rhombohedral YZnPO (R-3m), Li on the Zn site | ML-DFT-HSE06 (remark: further charges may be stable) | charge-state transition level (+1/0) referenced to the VBM: 0.01 eV
cubic intermetallic Er4MgGa4Ir5 (F-43m) | ML-DFT-r2SCAN | B_0: 138 GPa
hexagonal Ru(10-10)/orthorhombic CaSO4(010) interface | ML-r²SCAN+rVV10 with HSE06 band edges (remark: this method failed a lab check) | Schottky barrier Φ_n: 3.58 eV
β-Mg2V2O7(001)/fcc Au(111) interface, coincidence cell 3 | ML-r²SCAN+rVV10 (remark: this method failed a lab check) | ideal work of separation (W_sep): 0.57 J/m^2
hexagonal Re(10-10)/tetragonal AgGaS2(110) interface | ML-r²SCAN+rVV10 (remark: this method failed a lab check) | ideal work of separation (W_sep): 2.43 J/m^2
O28H26N4S4 (P-4m2) | ML-r²SCAN+rVV10 | hole eff. mass: 23.2 m0
amorphous Al44Y33Si23 oxide | ML-DFT-HSE06 (remark: a learned potential made the glass) | predicted electronic gap counting tail states: 5.49 eV
ScAgSn (R3c) | ML-DFT-r2SCAN | Drude plasma energy ħΩ_p: 1.31 eV
interface between Cr3Si and Ge(110) | ML-DFT-r2SCAN | interfacial energy: 1.94 J/m^2
monoclinic intermetallic MgPd4Rh (C2/m) | ML-DFT-r2SCAN | formation energy per atom: -0.23 eV/atom
PH4I (P4/nmm), (001) surface | ML-r²SCAN+rVV10 | ionisation energy: 6.44 eV
cubic Sr2IrNbO6 (strontium iridium niobium oxide) (Fm-3m) | ML-DFT-r2SCAN | isotope-pure κ_ph at room temperature, averaged over directions (BTE, r2SCAN): 6.3 W/m-K